Machine-learning estimates, not calculations

Q: What does ML-estimated r2SCAN+rVV10 give for TiGa3 (112) with a LuIr2 (110) overlayer?
A: The interfacial work of separation is 4 J m⁻².

Q: What does ML-estimated r2SCAN+rVV10 give for Mo2GaC (0001) with a Cu3Au (100) overlayer?
A: The interfacial work of separation is 4.6 J m⁻².

Q: What does ML-estimated r2SCAN+rVV10 give for AuBr (001) with a CrB (010) overlayer (remark: this method failed a lab check: work of separation)?
A: The interfacial work of separation is 1.1 J m⁻².

Task: estimate the ML-estimated r2SCAN+rVV10 result for Cu3Au (111) with a VH2 (111) overlayer.
Answer: interfacial work of separation 2.3 J m⁻²

Q: What does ML-estimated r2SCAN+rVV10 give for Bi2O2S (110) with a LaRh (010) overlayer (remark: this method failed a lab check: work of separation)?
A: The interfacial work of separation is 1.8 J m⁻².

Q: What does ML-estimated r2SCAN+rVV10 give for Nb4O5 (100) with a PtAl (110) overlayer?
A: The interfacial work of separation is 4.1 J m⁻².

Task: estimate the ML-estimated r2SCAN+rVV10 result for CaSe (100) with a FeNi3 (111) overlayer (remark: this method failed a lab check: work of separation).
Answer: interfacial work of separation 1.2 J m⁻²

Q: What does ML-estimated r2SCAN+rVV10 give for AgAlS2 (103) with a TaO2 (101) overlayer (remark: this method failed a lab check: work of separation)?
A: The interfacial work of separation is 1.3 J m⁻².

Q: What does ML-estimated r2SCAN+rVV10 give for Bi2Te2Se (0001) with a Fe2B (001) overlayer (remark: this method failed a lab check: work of separation)?
A: The interfacial work of separation is 1.7 J m⁻².

Q: What does ML-estimated r2SCAN+rVV10 give for InP (110) with a Sr2SnS4 (010) overlayer?
A: The interfacial work of separation is 0.7 J m⁻².

Q: What does ML-estimated r2SCAN+rVV10 give for P63/mmc Tm(10-11) on Fm-3m CaF2(111) (remark: this method failed a lab check: work of separation)?
A: The interfacial work of separation is 1.1 J m⁻².

Task: estimate the ML-estimated r2SCAN+rVV10 result for Pnma Ni2Si(001) on Pnma BaBr2(100) (remark: this method failed a lab check: work of separation).
Answer: interfacial work of separation 0.7 J m⁻²

Q: What does ML-estimated r2SCAN+rVV10 give for Pm-3m UO3(110) on I-42d MgSiAs2(101)?
A: The interfacial work of separation is 1.1 J m⁻².

Q: What does ML-estimated r2SCAN+rVV10 give for ZrTe (10-11) with a PtSi (011) overlayer?
A: The interfacial work of separation is 2.5 J m⁻².

Task: estimate the ML-estimated r2SCAN+rVV10 result for P63/mmc Ti3SiC2(0001) on Pm-3m TbMg(111).
Answer: interfacial work of separation 3.4 J m⁻²

Q: What does ML-estimated r2SCAN+rVV10 give for Cu3NbSe4 (110) with a Rb2S (110) overlayer?
A: The interfacial work of separation is 1.2 J m⁻².

Q: What does ML-estimated r2SCAN+rVV10 give for Y3Ge5 (001) with a Sn (101) overlayer?
A: The interfacial work of separation is 1.2 J m⁻².

Q: What does ML-estimated r2SCAN+rVV10 give for Pnnm Zr2Se(110) on Im-3m Nb(110)?
A: The interfacial work of separation is 3 J m⁻².

Q: What does ML-estimated r2SCAN+rVV10 give for AlP (100) with an Al (100) overlayer (remark: this method failed a lab check: work of separation)?
A: The interfacial work of separation is 1.4 J m⁻².

Q: What does ML-estimated r2SCAN+rVV10 give for Fm-3m Al(111) on Fm-3m Cu(110)?
A: The interfacial work of separation is 3.2 J m⁻².

Q: What does ML-estimated r2SCAN+rVV10 give for IrO2 (100) with a Ti3B4 (001) overlayer?
A: The interfacial work of separation is 5.5 J m⁻².

Task: estimate the ML-estimated r2SCAN+rVV10 result for ZnSiN2 (010) with a Fe2B (001) overlayer (remark: this method failed a lab check: work of separation).
Answer: interfacial work of separation 3.2 J m⁻²

Q: What does ML-estimated r2SCAN+rVV10 give for SrZnO2 (001) with a Ti3Al (10-10) overlayer (remark: this method failed a lab check: work of separation)?
A: The interfacial work of separation is 3.4 J m⁻².

Task: estimate the ML-estimated r2SCAN+rVV10 result for Co2FeAl (110) with a WC (10-11) overlayer.
Answer: interfacial work of separation 4.2 J m⁻²

Q: What does ML-estimated r2SCAN+rVV10 give for Cmcm FeAl6(001) on I41/amd YVO4(100) (remark: this method failed a lab check: work of separation)?
A: The interfacial work of separation is 1.3 J m⁻².

Task: estimate the ML-estimated r2SCAN+rVV10 result for CuGaSe2 (110) with a TiSe (10-10) overlayer (remark: this method failed a lab check: work of separation).
Answer: interfacial work of separation 0.5 J m⁻²

Task: estimate the ML-estimated r2SCAN+rVV10 result for LaGa2 (0001) with a TmMg (100) overlayer.
Answer: interfacial work of separation 2.8 J m⁻²

Task: estimate the ML-estimated r2SCAN+rVV10 result for Nb (110)/ZnWO4 (010) (remark: this method failed a lab check: a work of adhesion's change between two substrates).
Answer: interfacial work of separation 2.1 J m⁻²

Task: estimate the ML-estimated r2SCAN+rVV10 result for TlBiS2 (0001) with a NbAu2 (10-11) overlayer (remark: this method failed a lab check: work of separation).
Answer: interfacial work of separation 0.8 J m⁻²

Task: estimate the ML-estimated r2SCAN+rVV10 result for Pd3S (111) with a TbHg (110) overlayer.
Answer: interfacial work of separation 3.1 J m⁻²

Q: What does ML-estimated r2SCAN+rVV10 give for ZrSi2 (021) with a SrSn2As2 (0001) overlayer?
A: The interfacial work of separation is 0.9 J m⁻².

Q: What does ML-estimated r2SCAN+rVV10 give for MoN (11-20) with a Ti2O (10-10) overlayer?
A: The interfacial work of separation is 5.5 J m⁻².